Output of a DFT surrogate:

Compound & Symmetry & Method & Predicted band gap [eV] \\
\hline
ThMg8Zn4Si5O24 & P4mm & ML-GW (G₀W₀@r²SCAN) & 6.0 \\
CsInTe$_2$ & P4$_2$/nmc & ML-DD-RSH-CAM with spin-orbit coupling & 2.1 \\